A fitted model's guesses for known or invented materials

Compound  Symmetry  Method  Remark  top zone-centre optical mode [cm-1]
LiCaAs  Pnma  ML-r2SCAN  without LO-TO splitting  382
K3Au(BO3)2  Pnnm  ML-r2SCAN  without LO-TO splitting  1396